Estimates for ideal, clean interfaces

ML-estimated r2SCAN+rVV10 run on PrMg(110) deposited on rubidium oxide (110) (remark: this method failed a lab check: work of separation) finished: interface separation energy = 1.1 J m⁻²
ML-estimated r2SCAN+rVV10 run on Fm-3m HfC(100) on Fm-3m NaCl(110) (remark: this method failed a lab check: work of separation) finished: interface separation energy = 0.5 J m⁻²
ML-estimated r2SCAN+rVV10 run on ruthenium diboride (001) deposited on holmium(0001) finished: interface separation energy = 4.3 J m⁻²
ML-estimated r2SCAN+rVV10 run on platinum monogermanide (001) deposited on tantalum monoboride (010) finished: interface separation energy = 4.1 J m⁻²
ML-estimated r2SCAN+rVV10 run on dititanium oxide (011̄1) deposited on copper(I) bromide (110) (remark: this method failed a lab check: work of separation) finished: interface separation energy = 1.7 J m⁻²
ML-estimated r2SCAN+rVV10 run on MnPd(110) deposited on Ir₃Si(110) finished: interface separation energy = 4.7 J m⁻²
ML-estimated r2SCAN+rVV10 run on titanium trialuminide (001) deposited on aluminum phosphide (110) (remark: this method failed a lab check: work of separation) finished: interface separation energy = 2.1 J m⁻²
ML-estimated r2SCAN+rVV10 run on copper indium diselenide (110) deposited on strontium stannate (001) finished: interface separation energy = 1.1 J m⁻²
ML-estimated r2SCAN+rVV10 run on CaCd₂Sb₂(0001) deposited on CaIn₂P₂(0001) finished: interface separation energy = 1.3 J m⁻²
ML-estimated r2SCAN+rVV10 run on Fm-3m Al(100) on Cmcm Zr3AlN(010) finished: interface separation energy = 3.5 J m⁻²
ML-estimated r2SCAN+rVV10 run on PtIn₂(110) deposited on hexagonal lanthanum(0001) finished: interface separation energy = 2.5 J m⁻²
ML-estimated r2SCAN+rVV10 run on I-42d CuGaSe2(101) on Ibam SiSe2(010) finished: interface separation energy = 0.4 J m⁻²
ML-estimated r2SCAN+rVV10 run on Pbam Y4C5(100) on Fm-3m Pt(100) finished: interface separation energy = 3.3 J m⁻²
ML-estimated r2SCAN+rVV10 run on wurtzite-structured aluminum nitride (101̄0)–thallium(0001) interface (remark: this method failed its lab check) finished: work of interfacial separation per unit area = 0.9 J m⁻²
ML-estimated r2SCAN+rVV10 run on rock salt-structured potassium bromide (110)–bismuth(0001) interface (remark: this method failed a lab check: a work of adhesion's change between two substrates) finished: work of interfacial separation per unit area = 0.2 J m⁻²
ML-estimated r2SCAN+rVV10 run on Pm-3m BaNbO3(110) on Fm-3m CoO(100) (remark: this method failed a lab check: work of separation) finished: interface separation energy = 1 J m⁻²
ML-estimated r2SCAN+rVV10 run on BST50(100) [perovskite (110)] deposited on BiAlO₃(112̄0) finished: interface separation energy = 3 J m⁻²
ML-estimated r2SCAN+rVV10 run on tantalum iridium telluride (001) deposited on dititanium oxide (101̄0) finished: interface separation energy = 1.8 J m⁻²
ML-estimated r2SCAN+rVV10 run on WSi-terminated W5Si3-structured pentatungsten trisilicide (110)–titanium aluminide (101) interface (remark: this method has passed no lab check, and failed one on pairs that react) finished: work of interfacial separation per unit area = 4.1 J m⁻²
ML-estimated r2SCAN+rVV10 run on Pm-3m TiTc(100) on C2/m CuNbO3(110) (remark: this method failed a lab check: work of separation) finished: interface separation energy = 2.4 J m⁻²
ML-estimated r2SCAN+rVV10 run on Fm-3m Pt(100) on R-3m B13C2(0001) finished: interface separation energy = 5 J m⁻²
ML-estimated r2SCAN+rVV10 run on N-terminated tantalum nitride (101̄2) (tungsten carbide type)–rhodium(111) interface (remark: this method has passed no lab check, and failed one on pairs that react) finished: work of interfacial separation per unit area = 2.8 J m⁻²
ML-estimated r2SCAN+rVV10 run on TiW(110) [bcc (110)] deposited on cadmium fluoride (110) (remark: this method failed a lab check: work of separation) finished: interface separation energy = 2.5 J m⁻²
ML-estimated r2SCAN+rVV10 run on thorium(IV) nitride (0001) deposited on AlInP₂(100) [zincblende (110)] finished: interface separation energy = 1.7 J m⁻²
ML-estimated r2SCAN+rVV10 run on YNi₂(111) deposited on BaNb₄O₆(001) finished: interface separation energy = 2.7 J m⁻²
ML-estimated r2SCAN+rVV10 run on Im-3m Ta(110) on I41/amd WB(112) finished: interface separation energy = 5.5 J m⁻²
ML-estimated r2SCAN+rVV10 run on I4/mmm Ca4Bi2O(001) on Pnma SrCO3(101) finished: interface separation energy = 0.5 J m⁻²
ML-estimated r2SCAN+rVV10 run on scandium trialuminide (111) deposited on InGaP₂(100) [zincblende (110)] (remark: this method failed a lab check: work of separation) finished: interface separation energy = 1.5 J m⁻²
ML-estimated r2SCAN+rVV10 run on copper(111) deposited on KErS₂(0001) (remark: this method failed a lab check: work of separation) finished: interface separation energy = 0.4 J m⁻²
ML-estimated r2SCAN+rVV10 run on HgCdTe₂(100) [zincblende (110)] deposited on bismuth oxyselenide (101) finished: interface separation energy = 0.3 J m⁻²
ML-estimated r2SCAN+rVV10 run on platinum(111) deposited on thallium indium disulfide (0001) (remark: this method failed a lab check: work of separation) finished: interface separation energy = 1.2 J m⁻²
ML-estimated r2SCAN+rVV10 run on Fm-3m Co2MnSi(111) on Im-3m Na(110) finished: interface separation energy = 1.6 J m⁻²